Surrogate-model predictions

Formula & Space group & System & Functional & Binding energy E$_b$ (energy cost of separating the pair) for C$_{\mathrm{Si}}^{×}$ + Mo$_{\mathrm{Si}}^{×}$ ⇌ (C$_{\mathrm{Si}}$-Mo$_{\mathrm{Si}}$)$^{×}$ [eV] \\
\hline
4H-silicon carbide & P6$_3$mc & Mo$_{\mathrm{Si}}$–C$_{\mathrm{Si}}$ pair & ML-estimated HSE & 0.32 \\